- Zr3Si2 on a CdSe(000-1) substrate: ML-r²SCAN with HSE06 band edges (remark: this method failed a lab check) electron barrier 0.07 eV
- Mo(110) coating on wurtzite-type GaN(11−20): ML-r²SCAN+rVV10 with HSE06 band edges electron barrier 1.01 eV
- melt-quenched amorphous Se-In-Zn (37 at.% In and 13 at.% Zn, balance Se): ML-r²SCAN+rVV10 (remark: a learned potential made the glass) density 5.68 g/cm³
- GdTi3 (Pm-3m), (111) surface: ML-DFT (r2SCAN) adsorption energy of H by r2SCAN -1.14 eV
- bilayer TaZrS5: ML-r²SCAN+rVV10 (remark: this method failed a lab check) work of separation 0.330 J/m²
- trigonal InRh12Sb10S13 (No. 143), (20-21)-oriented surface: ML-r²SCAN+rVV10 surface energy 1.37 J/m2
- melt-quenched amorphous Si-Zr-O (cation ratio Si:Zr = 59:41): ML-hybrid DFT (HSE06) (remark: a learned potential made the glass) estimated gap with tail states 5.42 eV
- orthorhombic Hf7TiH8I21F3 (No. 46): ML-r²SCAN+rVV10 electron effective mass 7.5 m_e
- SrGaTaO5 (C2/c), W on Ta's site: ML-r²SCAN with HSE06 band edges (remark: further charges may be stable) transition level above valence band (0/-1) 4.45 eV
- face-centered cubic Pt(100) contact to cubic AlP(110): ML-r²SCAN+rVV10 with HSE06 band edges (remark: this method failed a lab check) electron barrier 0.82 eV
- Ga in the Au matrix (T = 500 K): ML-DFT (r2SCAN) free energy of segregation to grain boundaries -0.29 eV
- monoclinic Te6B (No. 15): ML-DFT (r2SCAN) estimated band gap 0.00 eV